At the ML-r2SCAN meta-GGA level, Ga4OsRuY2 (No. 38) shows a cohesive energy per atom with spin-orbit coupling (SOC) of 4.66 eV/atom.